# Properties predicted by machine learning for possibly hypothetical materials (not first-principles results)

[ML-DFT (r2SCAN)] Pd₂Si (110) surface [Cmc2₁]: E_surf = 1.42 J/m²
[ML-DFT (r2SCAN)] Ni₃VSb₂Se (311) surface [Fd-3m]: E_surf = 0.88 J/m²
[ML-DFT (r2SCAN)] HfZn₈Cd₃Au₄ (10-10) surface [P31m]: E_surf = 0.84 J/m²
[ML-r²SCAN+rVV10] Ba₃La₃Mn₂Bi₁₀ (11-20) surface [P6₃/mcm]: E_surf = 0.68 J/m²
[ML-DFT (r2SCAN)] ScW₂Re₂As₄ (01-11) surface [P3m1]: E_surf = 1.39 J/m²
[ML-DFT (r2SCAN)] Sc₃Mg₁₂Ag (100) surface [P4/mmm]: E_surf = 0.96 J/m²
[ML-DFT (r2SCAN)] LaMoSbO6 [P21/c], (100) surface: E_surf = 0.36 J/m²
[ML-DFT (r2SCAN)] Er₃Co₂Si₃ (041) surface [Cmcm]: E_surf = 1.39 J/m²